Output of a DFT surrogate for real and hypothetical materials (not calculations).

[ML-r²SCAN] HfSn6S8 (Fm-3m), Sn and Hf on each other's sites, charge: 0: total energy change on exchanging the positions of two nearby atoms = 0.65 eV
[ML-r²SCAN] Zn3(AsO4)2 (C2/c, no. 15), arsenic–zinc anti-site defect pair, charge: 0: total energy change on exchanging the positions of two nearby atoms = 3.36 eV
[ML-r²SCAN] Au3NbSe4 (P-43m, no. 215), gold–niobium anti-site defect pair, charge: 0: total energy change on exchanging the positions of two nearby atoms = 2.98 eV
[ML-r2SCAN+U] CrO(OH) (R3m), Cr and H on each other's sites, charge: 0: total energy change on exchanging the positions of two nearby atoms = 4.58 eV
[ML-r2SCAN+U] Mn2SeO6 (P42/mnm, no. 136), manganese–selenium anti-site defect pair, charge: 0: total energy change on exchanging the positions of two nearby atoms = 0.34 eV
[ML-r²SCAN] LaTi9Al21Pd (R3m, no. 160), lanthanum–palladium anti-site defect pair, charge: 0: total energy change on exchanging the positions of two nearby atoms = 2.92 eV
[ML-r²SCAN] Ni2GaGe3 (C2221, no. 20), nickel–germanium anti-site defect pair, charge: 0: total energy change on exchanging the positions of two nearby atoms = 1.78 eV
[ML-r²SCAN] Ra2CaC6O6N6 (R-3, no. 148), radium–calcium anti-site defect pair, charge: 0: total energy change on exchanging the positions of two nearby atoms = 1.63 eV